Estimated by a model fitted to DFT

With ML-predicted HSE06, we obtain for the Te_O-Ti_In pair in InGaZnO4 (P2/m) (an ordered alloy) (remark: shallow levels aren't counted) a depth of the +3/+1 level below the CBM of 2.09 eV. Calculations on a complex of In substituting for Al and a Mg atom occupying an Al site in α-Al2O3 with estimated HSE06 (remark: shallow levels aren't counted) yield an energy of the +2/+1 transition below the conduction band bottom of 8.06 eV.